ML-HSE06 gives a (100)-oriented surface of orthorhombic thulium orthoferrite (TmFeO3) (Pnma) (from the bulk band edges) (remark: 4f levels left out) an ionisation energy of 6.96 eV. ML-r2SCAN gives largely disordered BeMo on amorphous ZrO2 (remark: a learned potential made the glass) an unrelaxed interfacial separation energy per unit area of 3.09 J/m2. ML-r2SCAN gives BeInSbSe (R3m) an estimated electronic band gap of 0.24 eV. an ML model of a dielectric-dependent hybrid + SOC predicts that the junction between CaTi0.75Sn0.25O3 and AgSb0.25Ta0.75O3, pseudomorphic on KTaO3(001) (remark: this method failed a lab check) has an electron barrier from CaSn0.25Ti0.75O3 into AgTa0.75Sb0.25O3 of -0.09 eV. ML-HSE06 predicts that a Si_Sb center in monoclinic bismuth antimonate (BiSbO4) (C2/c) (remark: further charges may be stable) has a trap level E_t − E_v (0/1+) of 0.88 eV. ML-r2SCAN gives melt-quenched amorphous silicon tantalum oxynitride (Ta/(Si+Ta) = 0.28, N/(N+O) = 0.27) (remark: a learned potential made the glass) a formation energy per atom of -2.31 eV/atom. ML-r2SCAN predicts that orthorhombic Hf4ZnIn2 (Cmmm) has a free-carrier plasma frequency of 3.65 eV. ML-r2SCAN predicts that monoclinic Mg9Sc2GaN9 (P2_1/m) has an electron effective mass of 0.31 m₀. ML-r2SCAN+rVV10 gives Cd(0001) on SiO2(001) (α-cristobalite structure) (remark: this method failed a lab check) a reversible work per unit area to separate the interface into two free surfaces of 1.09 J/m2. ML-r2SCAN predicts that Ba3Zn9Ga2 (Immm) has an electrical resistivity at 300 K of 72 μΩ-cm. ML-HSE06 with spin-orbit coupling where it matters, over all directions predicts that LuCuSrZnTe4 (R3m) (carriers: electrons) has an electron effective mass of 0.43 m₀. ML-r2SCAN predicts that a-Co0.78Si0.08B0.14 (remark: a learned potential made the glass; the modulus is about 15% above a fully relaxed glass's) has a Young modulus of 172 GPa.